Approximate values from a learned model (not first-principles results)

We ran ML-r2SCAN+rVV10 on CdAg2GeTe4 (I-4, tetragonal) and found that its bulk modulus is 45.2 GPa.
When Ta0.8Ti0.2O2.4 in contact with 4H-SiC is calculated with ML-r2SCAN with hybrid band edges (remark: a learned potential made the glass; this method failed a lab check), the electron barrier is 0.19 eV.
We ran ML-r²SCAN on a (21-31)-oriented Cd2Zr3B4 surface (R-3m, rhombohedral) and found that its surface energy is 1.85 J/m².
When monolayer BiOBr in contact with WSi2(110) is calculated with ML-r2SCAN+rVV10, the unrelaxed work of separation is 0.51 J/m².